Estimates, from a fitted model

For each compound: ML-estimated high-frequency dielectric constant; ML-estimated band gap [eV]
Tb2Se2O9: 3.13, 4.93
Cu0.92S0.08N3: 4.79, 3.49
monoclinic ZnC2S2N2 (C2/m): 3.59, 4.17
LaLu3F12: 2.40, 9.33
CoAgAsO4: 3.76, 2.66
RbRu2O4: 7.5, 0.22
Al0.64La0.1196Nd0.0104Ga0.23N: 4.85, 4.18
Al0.24In0.76P: 8.7, 1.98